Surrogate-model predictions

Calculations on cubic TiC(100) deposited on hexagonal K3Sb(0001) with ML-estimated r²SCAN+rVV10 (remark: this method failed a lab check: work of separation) yield a work of separation per unit area of 0.5 J/m².

Calculations on γ-Ni(100) deposited on hexagonal Co(10-10) with ML-estimated r²SCAN+rVV10 yield a work of separation per unit area of 4.5 J/m².

Calculations on A15 Nb3Au(110) deposited on rhombohedral KLaS2(10-14) with ML-estimated r²SCAN+rVV10 (remark: this method failed a lab check: work of separation) yield a work of separation per unit area of 1.5 J/m².

With ML-estimated r²SCAN+rVV10, we obtain for tetragonal NbPd3(001) deposited on stannite-type Cu2CdSnTe4(001) (remark: this method failed a lab check: work of separation) a work of separation per unit area of 2.4 J/m².

Calculations on orthorhombic ScGe(010) deposited on cubic CdS(110) with ML-estimated r²SCAN+rVV10 (remark: this method failed a lab check: work of separation) yield a work of separation per unit area of 1.3 J/m².

With ML-estimated r²SCAN+rVV10, we obtain for Pnma TiSi(001) on Pnma Co2Si(001) a work of separation per unit area of 3.4 J/m².

Calculations on Pnma Sr3GeO(001) on Fm-3m Rb2Se(110) with ML-estimated r²SCAN+rVV10 yield a work of separation per unit area of 0.5 J/m².

Calculations on Im-3m Li(110) on Ibam Ba2ZnAs2(010) with ML-estimated r²SCAN+rVV10 (remark: this method failed a lab check: work of separation) yield a work of separation per unit area of 0.6 J/m².

Calculations on orthorhombic Y3Ge4(001) deposited on hexagonal CrSb(10-10) with ML-estimated r²SCAN+rVV10 yield a work of separation per unit area of 1.6 J/m².

With ML-estimated r²SCAN+rVV10, we obtain for P-Ti3AlC(100) deposited on cubic ScPdSb(100) (remark: this method failed a lab check: work of separation) a work of separation per unit area of 2.3 J/m².

Calculations on cubic NaF(100) deposited on tetragonal PrOI(001) with ML-estimated r²SCAN+rVV10 yield a work of separation per unit area of 0.2 J/m².

With ML-estimated r²SCAN+rVV10, we obtain for hexagonal Ti2AlC(0001) deposited on tetragonal Ti5Se4(110) a work of separation per unit area of 2.6 J/m².